formula; symmetry; theory; K_0 [GPa]
La2Zn3Ga5Fe2Co3; C2/m; ML-r2SCAN; 94